ML estimates for known or invented materials

Ba2Pt9Ag in P4/mmm was studied in ML-DFT-r2SCAN, where its daylight through a 10 nm film equals 23 %.

Sc3SbPN in P21/m was studied in ML-r²SCAN+rVV10, where its states at Fermi level equals 0.11 per eV per atom.